Estimated by a model fitted to DFT

estimated HSE06 gives the W_Hf-Li_i complex in monoclinic HfO2 in P21/c an equilibrium binding energy at the conduction band's bottom of 0.93 eV. surrogate HSE06 gives the As_Zr-C_Zr pair in HfZrO4 in Pc (an ordered alloy) a neutral complex dissociation energy of 0.84 eV. ML-estimated HSE06 predicts that a Zr atom at an interstitial site beside a Cl atom occupying an O site in monoclinic ZrO2 in P21/c has a complex binding energy for total charge -2 of 0.7 eV. ML-estimated HSE06 predicts that interstitial H in the first coordination shell of the Nb_Ga substitutional defect in hexagonal GaN has a binding energy of the pair in charge state +3 of -0.67 eV. ML-estimated HSE06 gives a gallium atom occupying an aluminum site next to interstitial nickel in alpha-Al2O3 in R-3c (remark: shallow levels aren't counted) a ε(+2/+1) above the valence band maximum of 2.81 eV. estimated r2SCAN predicts that Cu migration by the interstitial mechanism in SiC in P63mc (4H, charge -1) has a migration barrier of 1.51 eV. surrogate HSE06 gives a nearest-neighbor pair of interstitial Ni and substitutional Al on the C sublattice in diamond (remark: shallow levels aren't counted) a thermodynamic +1/0 level above the valence band of 0.92 eV. ML-predicted HSE06 gives the Cd_Al substitutional defect paired with one Hf atom in place of a host Al atom at nearest-neighbour distance in wurtzite AlN a binding energy (positive if they attract) (Cd_Al(0) + Hf_Al(+1) → Cd_Al–Hf_Al(+1)) of 0.17 eV.